Surrogate-model predictions

{"compound": "zircon (ZrSiO4)", "system": "tungsten at a zirconium site next to a Zn_Si substitution", "method": "ML-HSE06", "charge-conserving binding energy for W_Zr(-1) + Zn_Si(-2) → W_Zr–Zn_Si(-3) [eV]": -0.38}
{"compound": "hexagonal La2O3", "system": "interstitial Co next to a N interstitial", "method": "estimated HSE06", "remark": "shallow levels aren't counted", "ε(+3/+2) above the valence band maximum [eV]": 2.08}
{"compound": "B1 MgO", "system": "Y_Mg-Fe_i pair", "method": "estimated HSE06", "remark": "shallow levels aren't counted", "transition level above valence band (+4/+3) [eV]": 0.81}
{"compound": "tetragonal SrTiO3", "space_group": "I4/mcm", "system": "complex of a C_Sr substitution and a Ge atom occupying a Sr site", "method": "surrogate HSE06", "neutral binding energy [eV]": 0.84}
{"compound": "wurtzite AlN", "system": "V_Al-Cr_i pair", "method": "ML-predicted HSE06", "energy released by the reaction v_Al(-1) + Cr_i(+1) → v_Al–Cr_i(0) [eV]": 5.04}
{"compound": "rhombohedral LaAlO3", "system": "nearest-neighbour pair of one Zr atom in place of a host Al atom and Ba on the Al sublattice", "method": "surrogate HSE06", "remark": "shallow levels aren't counted", "ε(+3/+2) − E_V [eV]": 0.1}
{"compound": "crystalline InGaZnO4, with Ga and Zn ordered in rows", "system": "Hf on Ga's site next to Li on Zn's site", "method": "ML-estimated HSE06", "remark": "shallow levels aren't counted", "energy of the +1/0 transition above the valence band top [eV]": 0.23}
{"compound": "3C-SiC", "system": "Mo at a site normally held by C and N occupying one C site on neighbouring sites", "method": "surrogate HSE06", "binding energy (positive if they attract) (between neutral defects) [eV]": 0.27}
{"compound": "zinc-blende AlAs", "system": "Ga interstitial with charge +3", "method": "surrogate r2SCAN", "activation energy for migration [eV]": 1.23}
{"compound": "α-Al2O3", "system": "Na_Al substitutional defect directly beside the Ni interstitial", "method": "estimated HSE06", "remark": "shallow levels aren't counted", "transition level above valence band (+2/+1) [eV]": 0.77}
{"compound": "β-Si3N4", "system": "complex of Ti on the Si site and Zr replacing a Si atom", "method": "ML-predicted HSE06", "charge-neutral pair binding energy [eV]": 0.09}
{"compound": "β-Ga2O3", "system": "nearest-neighbor pair of a Ga_i interstitial and a missing oxygen atom", "method": "surrogate HSE06", "energy released by the reaction v_O(+2) + Ga_i(+3) → v_O–Ga_i(+5) [eV]": -1.46}
{"compound": "monoclinic HfO2", "system": "substitutional Mg on the Hf site as a nearest neighbour of the O interstitial", "method": "ML-HSE06", "remark": "shallow levels aren't counted", "+1/0 thermodynamic level (from VBM) [eV]": 0.83}
{"compound": "TiC", "system": "interstitial F atom, rock-salt", "method": "surrogate r2SCAN", "migration energy [eV]": 1.77}
{"compound": "monoclinic ZrO2", "system": "N_O substitution beside Cu on the Zr site", "method": "ML-predicted HSE06", "pair binding energy for a Fermi level at mid-gap [eV]": 0.19}
{"compound": "Ge", "space_group": "Fd-3m", "system": "vacancy-mediated Mo_Ge (V_Ge partner), q = +3, diamond-cubic", "method": "ML-predicted r2SCAN", "kinetic barrier to long-range diffusion [eV]": 1.7}